Estimates, from a fitted model

# ML-estimated formation enthalpy [eV/atom]; ML-estimated Debye temperature [K]
Sc2Zn2S5: -1.6 345
Ag3Ge: 0.03 223
AlK₃Te₃: -1.1 148
AlO: -2.8 656
tungsten(IV) fluoride (WF₄): -2.4 255
Si₀.₀₅Ge₀.₉₅: -0.03 370
F₇NbRb₂: -3.3 209
N₄Nd₄Se₃Sm₂: -1.9 282
SrCeSi2O7: -3.4 458
Hf₂O₇Yb₂: -3.8 449
CdNi₂: -0.02 299
Mn₂N₆Ti: -0.39 610
Ni4C7 (space group P21/c): 0.29 608
SiAg6S3O11: -1.1 226
As₃La₅ (space group #193): -1.3 224
BaCe₀.₉₄La₀.₀₆O₂.₉₇₅: -3.5 363
Mn₃Pb (space group #194): 0.06 232
BrNaO₄TbV: -2.8 310
F₆Li₂MgTl₂: -2.8 276
NiSc₂: -0.38 306
Eu0.92Ba0.08O: -3.1 335
BiP₄: -0.05 250
BiS₀.₄₆Te₀.₅₄I: -0.32 129
Gd₀.₉Sc₀.₁CoO₂.₉₆₈: -2.6 490
O₈PtRu₃: -1.0 510
Mg2C: -0.06 795
indium trichloride (InCl₃): -1.4 166
H₂O₃Zr: -2.4 558
Cu2SiO4: -1.8 479
Eu0.97Ba0.03O: -3.1 342
Ca₂H₆NiO₆: -1.7 483
Rb₅Te₃: -1.1 133